Crystal  Theory  Remark  Metal–substrate work of adhesion W$_a$ (not exceeding 2σ_metal) [J/m2]
Ru(0001) on Li3PO4(110) (lithiophosphate structure)  ML-r2SCAN+rVV10  this method failed a lab check  0.67
TiSi-terminated Ti$_5$Si$_3$(0001) (Mn5Si3 structure) covered by Ir(111)  ML-r2SCAN+rVV10  this method failed a lab check  5.1
ZnO(10$\bar{1}$0) (wurtzite structure) covered by Zn(0001)  ML-r2SCAN+rVV10  this method failed a lab check  1.06
GeO$_2$(0001) (quartz structure) covered by Ag(001)  ML-r2SCAN+rVV10  this method failed a lab check  0.418
NaCl(001) (rock salt structure) covered by Pb(111)  ML-r2SCAN+rVV10  this method failed a lab check  0.239
PtSi(210) (MnP structure) covered by Hf(0001)  ML-r2SCAN+rVV10  this method failed a lab check  3.85
B-terminated HfB$_2$(0001) (aluminium diboride structure) covered by Au(111)  ML-r2SCAN+rVV10  this method failed a lab check  2.44
TaSi$_2$(0001) (C40 structure) covered by Os(0001)  ML-r2SCAN+rVV10  this method failed a lab check  5.4